| Crystal | Symmetry | System | Theory | Result |
|---|---|---|---|---|
| NdMnIrSi2 | I-4m2 | (001) surface | ML-RPBE | adsorption energy of OOH by RPBE 1.91 eV |
| GdY36Mg3Cu22Pd | P2/c | (101) surface | ML-RPBE | adsorption energy of H by RPBE -0.87 eV |
| La<sub>3</sub>Ta<sub>2</sub>F<sub>6</sub> | I4/mmm | (001) surface plane | ML-r²SCAN | adsorption energy of CO by r2SCAN -1.18 eV |
| CdSnSb2 | Pmma | (001) surface | an ML model of the study of adsorption in HSE06 (starting from r2SCAN's structures) | adsorption energy of O by HSE06 1.20 eV |